Zn5ReAsSe7 in P63mc
functional: ML-r²SCAN
formation energy: -0.6 eV per atom

Zr5Pt in P4/mmm, no. 123
functional: ML-r²SCAN
formation energy: -0.3 eV per atom